A fitted model's guesses (not simulated directly):

ML-hybrid DFT (HSE06) run on K2TeSe2 [I4/mmm] finished: electronic permittivity = 6.10
ML-hybrid DFT (HSE06) run on MnSnF6 [Fm-3m, no. 225] finished: electronic permittivity = 1.99